# Approximate values from a learned model for known or invented materials

Task: estimate the ML-r²SCAN result for OsSe2 [Pa-3].
Answer: static εr 21.2

Q: What does ML-r²SCAN give for TiNi₁₅Ge₄ [P4/mmm, #123]?
A: The predicted bandgap energy is 0.00 eV.

Q: What does ML-r²SCAN give for one cobalt and one iron atom with their lattice sites swapped in Fe₂Co₁₃ [C2/m, #12] (charge: 0)?
A: The E_f (close antisite pair) is -0.02 eV.

Task: estimate the ML-r²SCAN result for MgCd₂Te₃ [Cc, #9].
Answer: ε∞ 6.40

Task: estimate the ML-HSE06 result for La₂Nd₂H [P4/mmm, #123] (remark: 4f levels left out).
Answer: predicted bandgap energy 0.00 eV

Task: estimate the ML-r2SCAN+rVV10 result for a film of Ru(0001) on Ti₂N(101) (remark: this method failed a lab check).
Answer: ideal work of separation 3.93 J/m2

Task: estimate the ML-r²SCAN result for the (100) face of Ge₃BiP₃ [Pnma, #62].
Answer: specific surface energy 0.23 J/m2

Q: What does ML-r²SCAN give for the (-321) surface of ZnInSiSe3 [P1]?
A: The specific surface energy is 0.29 J/m2.

Task: estimate the ML-r²SCAN result for Zn3Ga2Re4N10 [P-3m1].
Answer: enthalpy of formation -0.18 eV atom⁻¹

Task: estimate the ML-r²SCAN result for amorphous N70Zr16B14 (remark: a learned potential made the glass).
Answer: ρ 4.26 g/cc

Task: estimate the ML-r2SCAN, averaged at 300 K, over all directions result for GePN₃ [C2/c, #15].
Answer: ⟨mh*⟩ 1.77 m_0

Q: What does ML-r2SCAN, quasi-harmonic to first order give for Ge₄SiSb₃ [R3m, #160]?
A: The r2SCAN-calculated average linear thermal expansivity at T = 300 K is 7.5 ppm/K.